Estimates, from a fitted model

ML-estimated volume per atom [Å^3]:
Ta2Cu8B4H10O3: 9.07
Gd3Au4Pb4: 24.2
DyGa4Cu3O12 [Im-3, cubic]: 9.72
P2SiS2O2Ta2: 17.64
Ti2As3H19C6N2O11: 9.79
P6Cu2ONBr2Cl3: 22.9
Na2Zn2Si6O15: 12.79
TiSiOs: 14.31